# Predictions of a model fitted to DFT for materials that may not exist

Formula, Symmetry, System, Method, Remark, Result
NaBa2ReO6, "I4/m, No. 87", (101) face, ML-DFT (r2SCAN), -, surface energy γ 0.81 J m-2
ZrPdAu2, Cmcm, -, ML-DFT (r2SCAN), -, α_V/3 at 300 K 12.3 ppm/°C
Ca2P2O7 (calcium diphosphate), "C2/m, No. 12", Rh substituting for Ca, ML-DD-RSH-CAM, further charges may be stable, transition level ε(1+/0) measured from the VBM 4.07 eV
MgGeO3, C2/c, "F on O's site, in the growth that favours it most", ML-r2SCAN with HSE06 band edges, further charges may be stable, formation energy with the Fermi level at midgap 0.35 eV